Estimated by a model fitted to DFT

- α-Al2O3 [R-3c], nearest-neighbor pair of lithium in place of one aluminum atom and a Ge_Al substitution: ML-estimated HSE06 binding energy (positive if they attract) (Ge_Al(+1) + Li_Al(+1) → Ge_Al–Li_Al(+2)) 0.03 eV